Estimated by a model fitted to DFT

NiSi in Pnma, Ni-site O with an adjacent Ni vacancy, orthorhombic by ML-estimated r2SCAN → activation energy for migration 2.06 eV
monoclinic ZrO2, vacancy-assisted Se on O sites (with V_O) carrying total charge 0 by surrogate HSE06 → long-range migration barrier 2.91 eV
Ir in Fm-3m, bismuth migration by the vacancy mechanism, fcc, on Ir's site, paired with a vacancy of Ir by estimated r2SCAN → migration barrier 2.64 eV
bixbyite In2O3, interstitial Pt atom in the 0 charge state by ML-estimated r2SCAN → activation energy for migration 1.47 eV
α-quartz SiO2, Br interstitial with charge -1 by ML-r2SCAN → migration energy 0.3 eV
zinc-blende BAs, Na_B–V_B pair carrying total charge +1 by ML-r2SCAN → rate-limiting migration barrier 3.47 eV
rhombohedral LiTaO3, Ni(i) with charge +3 by estimated HSE06 → energy barrier for diffusion (excluding formation) 1.8 eV
diamond, Cu_int in the -1 charge state by ML-estimated r2SCAN → migration barrier 1.9 eV
3C-SiC, 0 state of P(i) by ML-estimated r2SCAN → activation energy for migration 1.54 eV
CdTe in F-43m, diffusing Nb interstitials [+3], zinc-blende by ML-r2SCAN → migration barrier 1.28 eV
Cu2O in Pn-3m, Bi migration by the interstitial mechanism, cuprite, charge +3 by ML-HSE06 → energy barrier for diffusion (excluding formation) 0.88 eV
rhombohedral LaAlO3 in R-3c, no. 167, interstitial vanadium diffusion, doubly positive by ML-predicted HSE06 → migration barrier 2.02 eV
MgO in Fm-3m, Cu migration by the interstitial mechanism, rock-salt, charge +2 by surrogate HSE06 → migration energy 0.97 eV
SnO, interstitial W atoms carrying total charge +1, tetragonal by surrogate r2SCAN → migration barrier 1.12 eV
Al2O3 in C2/m, W migration by the interstitial mechanism, θ-phase, charge +4 by estimated HSE06 → migration barrier 1.85 eV
ZnO, -2 state of vacancy-mediated Zr_Zn (V_Zn partner), wurtzite by ML-predicted r2SCAN → rate-limiting migration barrier 1.39 eV